GeTe(100) (Fm-3m) on top of CaPtF6(01-12) (R-3) by ML-r2SCAN+rVV10 (remark: this method failed a lab check) → work of separation W_sep 0.45 J m⁻²
NiMn2V2O8 in Amm2 by ML-r2SCAN+U → electron effective mass m* 6.0 m_e
MgTi2O5(001) (Cmcm) on top of CaSnO3(010) (Pnma) by ML-r2SCAN+rVV10 (remark: this method failed a lab check) → work of separation W_sep 1.85 J m⁻²
interface of InAlN (In fraction 0.1875) with InGaN (In fraction 0.25), coherently strained to (0001)-oriented AlN by ML-HSE06 + SOC (remark: this method failed a lab check) → valence-band edge of In0.1875Al0.8125N above that of In0.25Ga0.75N -0.63 eV
Re on ZnO(10-10) by ML-r2SCAN with HSE06 band edges (remark: this method failed a lab check) → n-type SBH -0.04 eV
Ga2AlN3 in Imm2, no. 44, point defect Mo_N by ML-r2SCAN with HSE06 band edges (remark: further charges may be stable) → E(+1/0) - E_VBM 2.42 eV
YbMg2S2 in Pmma, no. 51 by ML-r2SCAN+rVV10 → formation energy from the elements -1.55 eV/atom
Na(110) on In2O3(110) (bixbyite structure) by ML-r2SCAN+rVV10 (remark: this method failed a lab check) → work of separation W_sep 1.56 J m⁻²
CdTe/Hg0.3125Cd0.6875S0.0625Te0.9375 on InSb(110) by ML-HSE06 + SOC (remark: this method failed a lab check) → valence-band edge of CdTe above that of Hg0.3125Cd0.6875S0.0625Te0.9375 -0.15 eV
amorphous Y0.9La0.1O1.5 on GaN by ML-r2SCAN with hybrid band edges (remark: a learned potential made the glass; this method failed a lab check) → conduction-band edge of Y0.9La0.1O1.5 above that of GaN 1.41 eV
AuAl2(111)–single-layer BiOBr interface by ML-r2SCAN+rVV10 → unrelaxed work of adhesion 0.33 J m⁻²
CaNi2As2 in P4/nmm, (100) surface by ML-r2SCAN → vacuum work function 4.10 eV
NiWB2O7 in P1, no. 1 by ML-r2SCAN+U → effective mass of a hole (m*_h) 4.8 m_e
Ba2SrF6 in Immm, no. 71 by ML-r2SCAN → electron effective mass m* 0.56 m_e
Ac2GaAlO6 in P21/m, no. 11, point defect F_O, under the most favorable growth conditions for the defect by ML-r2SCAN with HSE06 band edges (remark: further charges may be stable) → formation energy for E_F in the middle of the band gap 0.06 eV
CuPGeS4 in Cm by ML-r2SCAN → effective mass of a hole (m*_h) 1.10 m_e
Tb3Sb2Te3F10 in Cm, no. 8 by ML-HSE06 (remark: 4f levels left out) → estimated energy band gap 0.63 eV
Ta2Al5Sn3As3Pb4O15 in P-1, no. 2 by ML-HSE06 → estimated energy band gap 0.97 eV
Pb(111)/TiO2-terminated SrTiO3(001) by ML-r2SCAN+rVV10 with HSE06 band edges → n-type SBH 0.28 eV
Ti2AlN(10-10) (P63/mmc) on top of CaBr2(010) (Pnnm) by ML-r2SCAN+rVV10 (remark: this method failed a lab check) → work of separation W_sep 0.39 J m⁻²
PaIn2As3O12 in P4/mmm, no. 123 by ML-r2SCAN → modulus of elasticity in shear 47.0 GPa
K2O(111) (Fm-3m) on top of CdS(110) (F-43m) by ML-r2SCAN+rVV10 (remark: this method failed a lab check) → work of separation W_sep 0.37 J m⁻²
La(111) on W-ended WC(0001) (tungsten carbide structure) by ML-r2SCAN+rVV10 (remark: this method failed a lab check) → work of separation W_sep 2.95 J m⁻²
SrAu2GeS4 in C2221, no. 20, (100) face by ML-r2SCAN → specific surface energy 0.26 J m⁻²
bilayer of CrOBr by ML-r2SCAN+rVV10 (remark: this method failed a lab check) → ideal work of separation 0.251 J m⁻²
amorphous Ga–Ge–P–Se (21 at.% Ga, 21 at.% Ge, 15 at.% P and 43 at.% Se) by ML-r2SCAN (remark: a learned potential made the glass) → static dielectric constant ε_0 15.2
triclinic CaSi2O5, point defect Li_Ca by ML-DD-RSH-CAM (remark: further charges may be stable) → E(0/−1) - E_VBM 2.27 eV
PtIn2/AlAs(110) by ML-r2SCAN → interfacial energy σ 0.99 J m⁻²
C13H12O2S2 in P21, no. 4, (111) face, from the bulk band edges by ML-r2SCAN+rVV10 → valence band maximum below the vacuum level 5.40 eV
TiCuSb in P3m1, no. 156 by ML-r2SCAN → modulus of elasticity in shear 43.0 GPa
LaGdO2Te in I4mm, no. 107 by ML-r2SCAN → effective mass of a hole (m*_h) 0.55 m_e
amorphous Ge–Sb–Se (31 at.% Ge, 27 at.% Sb and 42 at.% Se) by ML-r2SCAN with HSE06's shift (remark: a learned potential made the glass; this method failed a lab check) → estimated Tauc bandgap E_g 0.62 eV